Mg2Cu4Sn2Ge17Se10 (space group R3, rhombohedral) was studied in ML-r2SCAN+rVV10 and r2SCAN, where its energy-harvesting figure of merit FOM_max equals 0.38 GPa.

Cu2MgSnTe4 (space group I-42m, tetragonal) was studied in ML-r2SCAN+rVV10 and r2SCAN, where its energy-harvesting figure of merit FOM_max equals 0.03 GPa.